Machine-learning estimates for possibly hypothetical materials.

With ML-r²SCAN+rVV10, we obtain for tetragonal AlInP2(112) [zincblende (110)] grown on tetragonal BaTiO3(110) (remark: this method failed a lab check) a work of separation W_sep of 1.53 J m-2.

With ML-r²SCAN, we obtain for an isolated Sc impurity in bcc columbium an enthalpy of solution from the pure element of 0.56 eV.

Calculations on Na2Ti6O13 (C2/m) with ML-HSE06 with spin-orbit coupling where it matters, over all directions yield a me* of 4.1 m_e.

With an ML model of the study of a defect (r²SCAN+rVV10, against HSE06's band edges, with one trapped carrier's self-interaction removed), we obtain for a substitutional lithium impurity at the magnesium site in monoclinic MgGa2SnN4 (Pc, No. 7) (remark: further charges may be stable) a defect formation enthalpy at mid-gap EF under the growth conditions most favourable to the defect of 1.66 eV.

Calculations on a substitutional germanium impurity at the nitrogen site in hexagonal MgCN2 (magnesium carbodiimide) (P6_3/mmc, No. 194) with ML-r²SCAN with HSE06 band edges (remark: further charges may be stable) yield a (0/+) CTL above the VBM of 2.02 eV.

Calculations on the interface of LaLuO3 with SrSnO3 on SrTiO3(001) with an ML model of a dielectric-dependent hybrid+SOC (remark: this method failed a lab check) yield a conduction band step from the first layer to the second layer of -3.17 eV.

Calculations on an antimony-on-selenium antisite defect in monoclinic SbSeF (P2_1/m, No. 11) with ML-HSE06 (remark: further charges may be stable) yield a (0/+) CTL above the VBM of 0.56 eV.

Calculations on a chlorine vacancy defect in orthorhombic La3O4Cl (Cmcm, No. 63) with ML-HSE06 (remark: further charges may be stable) yield a (0/+) CTL above the VBM of 4.04 eV.